Task: estimate the ML-r2SCAN+rVV10 result for amorphous Hf50Al36Zr14 oxide (remark: a learned potential made the glass).
Answer: density 7.1 g/cm³

Task: estimate the ML-r2SCAN+rVV10 result for amorphous Al-Zr-O-N (cation ratio Al:Zr = 66:34, N/(N+O) = 0.18) (remark: a learned potential made the glass).
Answer: density 4.1 g/cm³